Crystal  Symmetry  Functional  Limiting efficiency of a 0.5-micrometre-thick solar cell based on the direct absorption spectrum [%]
Rb₂NaInF₆  No. 225  ML-r2SCAN shifted to the HSE06 gap  0.0
CaAs  No. 189  ML-r2SCAN+rVV10 shifted to the HSE06 gap  0.7
KNaMoS₄  No. 11  ML-r2SCAN+rVV10 shifted to the HSE06 gap  13.9
LaPuN₂Cl  No. 11  ML-r2SCAN shifted to the HSE06 gap  22.6
Tl₄Ca₃Cl₁₀  No. 139  ML-r2SCAN+rVV10 shifted to the HSE06 gap  0.0
Yb₂Pd₂O₇  No. 227  ML-r2SCAN shifted to the HSE06 gap  4.5
C₁₂I₁₉SbNiSi  No. 2  ML-r2SCAN+rVV10 shifted to the HSE06 gap  12.8
GaZrSbO₆  No. 9  ML-r2SCAN shifted to the HSE06 gap  0.0
Ba₃BeO₃(O₂)  No. 225  ML-r2SCAN shifted to the HSE06 gap  1.0
ZnInP4  P21/c  ML-r2SCAN shifted to the HSE06 gap  20.6
AgZn₂BiS₄  No. 121  ML-r2SCAN shifted to the HSE06 gap  16.1
RbAgZnTe₂  No. 119  ML-r2SCAN+rVV10 shifted to the HSE06 gap  22.5